Learned estimates of DFT results (not calculations).

With ML-RPBE, we obtain for a (10-2)-oriented surface of monoclinic Ba2Cd(OH)6 in P2_1/c an OH adsorption energy (RPBE) of 1.49 eV.
Calculations on a (100)-oriented surface of tetragonal YSc2Al2 in P4/mbm with an ML model of the study of adsorption in HSE06 (starting from r²SCAN's structures) yield a ΔE_F* (HSE06) of -3.00 eV.
With an ML model of the study of adsorption in HSE06+D4 (starting from r²SCAN+rVV10's structures), we obtain for a (102)-oriented surface of tetragonal BaCa4Ge3 in P4/mmm a HSE06+D4 adsorption energy of hydrogen of -0.68 eV.
Calculations on the (311) surface of FeO in Fm-3m with an ML model of the study of adsorption in HSE06 (starting from r²SCAN's structures) yield a H2O adsorption energy (HSE06) of -0.74 eV.
With an ML model of the study of adsorption in HSE06+D4 (starting from r²SCAN's structures), we obtain for a (110)-oriented surface of orthorhombic Si5Bi2 in Ibam a HSE06+D4 adsorption energy of hydrogen of -0.46 eV.
With ML-RPBE, we obtain for a (001)-oriented surface of monoclinic Ag3Zn8 in C2/m a RPBE-calculated nitrogen adsorption energy ΔE_N* of 1.46 eV.
With an ML model of the study of adsorption in HSE06+D4 (starting from r²SCAN's structures), we obtain for a (071)-oriented surface of orthorhombic RbKPdS2 in Imm2 an E_ads of H2O (HSE06+D4) of -0.99 eV.
Calculations on a (201)-oriented surface of monoclinic GeW2S6 in C2/m with ML-RPBE yield a RPBE-calculated hydrogen adsorption energy ΔE_H* of 0.20 eV.
Calculations on a (10-10)-oriented surface of hexagonal CaTa6Ni3Sn3 in P6_3mc with an ML model of the study of adsorption in HSE06 (starting from r²SCAN+rVV10's structures) yield a ΔE_H* (HSE06) of -1.18 eV.
With ML-RPBE, we obtain for a (001)-oriented surface of monoclinic LaY2HfN4 in P2/m an OH adsorption energy (RPBE) of -1.85 eV.
Calculations on a (110)-oriented surface of cubic ZrZn in Pm-3m with ML-RPBE yield a RPBE-calculated oxygen adsorption energy ΔE_O* of -2.61 eV.
With an ML model of the study of adsorption in HSE06 (starting from r²SCAN's structures), we obtain for the (023) surface of CaYB in Cmcm a ΔE_H* (HSE06) of -1.01 eV.
Calculations on a (21-31)-oriented surface of rhombohedral Hg4ZnS5 in R3m with ML-RPBE yield a RPBE-calculated oxygen adsorption energy ΔE_O* of 2.01 eV.
Calculations on the (001) surface of Au2HgAs2 in C2/m with ML-RPBE yield a RPBE-calculated nitrogen adsorption energy ΔE_N* of 2.10 eV.
With ML-r2SCAN meta-GGA, we obtain for a (10-10)-oriented surface of hexagonal SrSc3TiGa6Au6 in P6_3/mmc a r2SCAN-calculated adsorption energy E_ads for OH of -2.11 eV.
With an ML model of the study of adsorption in HSE06+D4 (starting from r²SCAN's structures), we obtain for a (010)-oriented surface of orthorhombic ThNiTa2 in Cmcm an E_ads of COOH (HSE06+D4) of -2.73 eV.
Calculations on the (111) surface of Zn13Au3 in Amm2 with ML-r2SCAN meta-GGA yield a r2SCAN-calculated adsorption energy E_ads for OOH of 3.23 eV.
Calculations on the (10-10) surface of La3Ga2Cu7Ni3 in P63mc with an ML model of the study of adsorption in HSE06 (starting from r²SCAN's structures) yield a ΔE_N* (HSE06) of -1.17 eV.
With ML-RPBE, we obtain for the (113) surface of Sc4HfZn5 in P4/mmm a RPBE-calculated nitrogen adsorption energy ΔE_N* of -2.33 eV.
Calculations on a (101)-oriented surface of tetragonal Pt3Al in P4/mbm with an ML model of the study of adsorption in HSE06+D4 (starting from r²SCAN's structures) yield a HSE06+D4 adsorption energy of hydrogen of -0.82 eV.
Calculations on a (01-18)-oriented surface of rhombohedral Ta2AlC in R-3m with an ML model of the study of adsorption in HSE06 (starting from r²SCAN's structures) yield a ΔE_F* (HSE06) of -2.03 eV.
Calculations on a (11-24)-oriented surface of hexagonal SrPdBi in P-6m2 with an ML model of the study of adsorption in HSE06 (starting from r²SCAN's structures) yield a CO adsorption energy (HSE06) of -1.09 eV.
With ML-RPBE, we obtain for a (0001)-oriented surface of hexagonal Ni3CrSb in P-6m2 a COOH adsorption energy (RPBE) of -0.82 eV.
Calculations on a (0001)-oriented surface of rhombohedral Ni3Na2S2 in R-3m with ML-r2SCAN meta-GGA yield a ΔE_H* (r2SCAN) of -0.09 eV.
With an ML model of the study of adsorption in HSE06 (starting from r²SCAN's structures), we obtain for the (010) surface of Pr2SbO4(PO4) in P-1 a CO adsorption energy (HSE06) of -0.24 eV.
Calculations on a (01-12)-oriented surface of trigonal Y5Sc4Al10Zn7Ga3 in P-3 with an ML model of the study of adsorption in HSE06 (starting from r²SCAN+rVV10's structures) yield a CO adsorption energy (HSE06) of -1.85 eV.
Calculations on the (10-11) surface of Y3Cu2 in R-3 with ML-r2SCAN meta-GGA yield a r2SCAN-calculated adsorption energy E_ads for CO of -3.15 eV.
Calculations on a (12-1)-oriented surface of monoclinic LaEuSe4O12 in C2/c with ML-RPBE yield a RPBE-calculated oxygen adsorption energy ΔE_O* of 3.15 eV.
With ML-r2SCAN meta-GGA, we obtain for a (0001)-oriented surface of hexagonal Mn3Pd in P6_3/mmc a r2SCAN-calculated adsorption energy E_ads for OH of -1.24 eV.
Calculations on a (001)-oriented surface of orthorhombic VMo2Ir3 in Pmmm with an ML model of the study of adsorption in HSE06+D4 (starting from r²SCAN's structures) yield a HSE06+D4 adsorption energy of sulfur of -2.99 eV.
With ML-r2SCAN meta-GGA, we obtain for a (001)-oriented surface of triclinic Mo9Pd7P6 in P-1 a r2SCAN-calculated adsorption energy E_ads for CO of -1.51 eV.
Calculations on a (100)-oriented surface of cubic Y4Pd12Al in Im-3m with ML-r2SCAN meta-GGA yield a ΔE_H* (r2SCAN) of -0.69 eV.